Within ML-r²SCAN shifted to the HSE06 gap, Sr2ScUS6 (space group P21/c) is found to have an efficiency of an ideal solar cell 0.5 μm thick by direct absorption of 5.1 %. Within ML-r2SCAN, monoclinic PtMn8Co3 (space group #8) is found to have an elastic constant (C12) of 72 GPa. Within ML-r²SCAN with HSE06 band edges, Se on As's site in IrAs3 (space group Im-3) (remark: further charges may be stable) is found to have a transition level below conduction band (+1/0) of 0.55 eV. Within ML-r2SCAN, Mg6Sc4Mn3Ga3Rh6 (space group Cmm2) is found to have a plasmonic quality −ε1/ε2 at 633 nm of 0.14. KPrSnS4 (space group P21) was studied in ML-r²SCAN+rVV10, where its electron density of states mass equals 1.36 m_e. monoclinic NpCs5Se5 (space group #12) was studied in ML-r²SCAN + spin-orbit coupling, where its conduction spin splitting equals 0.0 meV. Within ML-r2SCAN, monoclinic IrAcLiO5 (space group #15) is found to have a widest phonon gap of 33 cm-1. Fr2TlVCl6 (space group Fm-3m) was studied in ML-r²SCAN+U+rVV10, where its distance to the next conduction band of its spin equals 1.48 eV.